ML-r2SCAN predicts that Bi$_2$Ag$_2$Pd$_3$ (No. 166) has a width of the hyperbolic region of 0.000 eV.
ML-r2SCAN predicts that NaLiSeO4 (I-4) has a transverse wave speed c$_T$ of 2.25 km/s.
ML-r2SCAN gives Zr5CoGe2 (Pn-3m) a maximum local magnetic moment of 1.29 μ_B.
ML-r2SCAN predicts that Th$_6$PS$_5$ (No. 12) has an absorptive part of the interband relative permittivity at 1 eV of 13.6.